Machine-learning estimates, not calculations

surrogate DFT-HSE06 predicts that the W_Hf–C_i complex in monoclinic hafnium oxide (P21/c, No. 14) (remark: shallow levels aren't counted) has an E(4+/2+) - E_VBM of 2.43 eV.